Estimates for ideal, clean interfaces

Task: estimate the ML-predicted r2SCAN+rVV10 result for P63/mmc Hf(10-11) on I4/mmm Ba2ZrO4(001) (remark: this method failed a lab check: work of separation).
Answer: work of separation 1.67 J/m²

Task: estimate the ML-predicted r2SCAN+rVV10 result for cubic LaTe(100) on top of monoclinic Ga2Se3(010) (remark: this method failed a lab check: work of separation).
Answer: work of separation 1.37 J/m²

Task: estimate the ML-predicted r2SCAN+rVV10 result for I4/mmm Tb2O2Te(102) on P-3m1 AgScSe2(10-14).
Answer: work of separation 1.01 J/m²

Q: What does ML-predicted r2SCAN+rVV10 give for Fm-3m Au(110) on Fm-3m Co2MnSn(111)?
A: The work of separation is 3.16 J/m².

Q: What does ML-predicted r2SCAN+rVV10 give for R-3m Y2C(0001) on P-6m2 InSe(0001) (remark: this method failed a lab check: work of separation)?
A: The work of separation is 1.93 J/m².

Q: What does ML-predicted r2SCAN+rVV10 give for P-62m TaN(10-10) on I4/mmm Pt2Si(100)?
A: The work of separation is 3.32 J/m².

Q: What does ML-predicted r2SCAN+rVV10 give for tetragonal IrO2(110) on top of cubic ZnTe(100) (remark: this method failed a lab check: work of separation)?
A: The work of separation is 1.15 J/m².

Q: What does ML-predicted r2SCAN+rVV10 give for tetragonal Pd4Se(001) on top of cubic LaMg3(100)?
A: The work of separation is 4.06 J/m².

Task: estimate the ML-predicted r2SCAN+rVV10 result for hexagonal Zr2InN(0001) on top of hexagonal Ti5Si3(10-10).
Answer: work of separation 4.03 J/m²

Task: estimate the ML-predicted r2SCAN+rVV10 result for P63/mmc CuS(0001) on Cmcm Fe3Al2Si4(010).
Answer: work of separation 2.48 J/m²

Q: What does ML-predicted r2SCAN+rVV10 give for cubic Nb3Sn(111) on top of cubic Au(111)?
A: The work of separation is 3.24 J/m².

Q: What does ML-predicted r2SCAN+rVV10 give for orthorhombic Sr2GeSe4(100) on top of trigonal La2O2S(01-11)?
A: The work of separation is 0.47 J/m².

Q: What does ML-predicted r2SCAN+rVV10 give for orthorhombic GeS(100) on top of orthorhombic RuGa2(010)?
A: The work of separation is 1.18 J/m².

Task: estimate the ML-predicted r2SCAN+rVV10 result for rhombohedral LaCuO3(01-12) on top of tetragonal ZnGeP2(100) (remark: this method failed a lab check: work of separation).
Answer: work of separation 3 J/m²

Q: What does ML-predicted r2SCAN+rVV10 give for orthorhombic Ba2ZnSb2(011) on top of orthorhombic V2MoO8(010)?
A: The work of separation is 1.41 J/m².

Q: What does ML-predicted r2SCAN+rVV10 give for cubic TiTc(100) on top of cubic TbNiSb(110) (remark: this method failed a lab check: work of separation)?
A: The work of separation is 3.4 J/m².